Surrogate-model predictions

| crystal | functional | remark | ideal work of separation (W_sep) [J m⁻²] |
|---|---|---|---|
| Fm-3m PbSe(100) on P-3m1 MgI2(0001) | ML-r2SCAN+rVV10 | - | 0.23 |
| P6/mmm ThNi2(10-10) on Fm-3m Li2Te(110) | ML-r2SCAN+rVV10 | this method failed a lab check: work of separation | 1.29 |
| Pmmn Ag3Sn(100) on Pnma CaZrO3(001) | ML-r2SCAN+rVV10 | this method failed a lab check: work of separation | 0.7 |
| film of TiRe(110) on Tm(0001) | ML-r2SCAN+rVV10 | - | 3.68 |
| film of AlAsO4(10-12) on BeS(110) | ML-r2SCAN+rVV10 | - | 1.56 |
| R-3 In6WO12(11-20) on R-3m TlBiS2(01-12) | ML-r2SCAN+rVV10 | - | 0.94 |
| film of TiB2(0001) on cubic CdS(111)B | ML-r2SCAN+rVV10 | this method failed a lab check: work of separation | 3.78 |
| film of SrCN2(01-12) on La2O2Se(0001) | ML-r2SCAN+rVV10 | - | 0.84 |
| film of BaTe(100) on Ca2Sn(100) | ML-r2SCAN+rVV10 | - | 0.83 |
| I4/mcm Ta2B(001) on P4/nmm ThOS(001) | ML-r2SCAN+rVV10 | this method failed a lab check: work of separation | 2.6 |
| Pm-3m KMgF3(110) on Fm-3m CaF2(110) | ML-r2SCAN+rVV10 | - | 0.83 |
| film of HfRu(110) on TeO2(101) | ML-r2SCAN+rVV10 | this method failed a lab check: work of separation | 2.84 |
| Fm-3m La(100) on Fm-3m HfO2(111) | ML-r2SCAN+rVV10 | this method failed a lab check: work of separation | 1.44 |
| P-31m BaSb2O6(11-20) on P42/mnm ZnF2(101) | ML-r2SCAN+rVV10 | - | 1.15 |
| film of ZrGe(110) on MgCu2(110) | ML-r2SCAN+rVV10 | - | 2.63 |
| film of Hf2Ge(101) on RbDyO2(10-11) | ML-r2SCAN+rVV10 | this method failed a lab check: work of separation | 1.24 |